Ba12Mg2Zn2Pt3Se13 [P-1] | ML-DFT-r2SCAN | electronic permittivity by r2SCAN 6.19
Y17Zr6TiO36 [P1] | ML-r²SCANh | electronic permittivity 4.48
V<sub>2</sub>Cu<sub>5</sub>WO<sub>13</sub> [P2/m, no. 10] | ML-HSE06, on the structure from r²SCAN | electronic permittivity 4.30
Ag<sub>2</sub>ZnSiSeS<sub>3</sub> [Pc, no. 7] | ML-DFT-r2SCAN | electronic permittivity by r2SCAN 5.97
(ClH4)2VO(As2O7) [P4bm] | ML-DFT-HSE06 | electronic permittivity 2.69
Rb<sub>3</sub>BrO<sub>4</sub> [Pnma, no. 62] | ML-DFT-r2SCAN | electronic permittivity 2.48
K<sub>8</sub>Hf<sub>3</sub>ZrF<sub>24</sub> [P-3m1, no. 164] | ML-DFT-r2SCAN | electronic permittivity 2.08
Rb2MnF4 [C2/m] | ML-r²SCAN+U and HSE06 | electronic permittivity 2.09
CdZnSi<sub>2</sub>As<sub>4</sub> [I-4, no. 82] | ML-r²SCANh | electronic permittivity 10.4
Hf<sub>2</sub>Sb<sub>2</sub>O<sub>7</sub> [C2/c, no. 15] | ML-DFT-r2SCAN | electronic permittivity by r2SCAN 4.89
Ba4AgAuO6 [Cmcm] | ML-DFT-r2SCAN | electronic permittivity 4.91
Ca<sub>3</sub>Y<sub>2</sub>GeSe<sub>6</sub>S [Ccc2, no. 37] | ML-r²SCAN and r²SCAN+rVV10 | electronic permittivity 7.29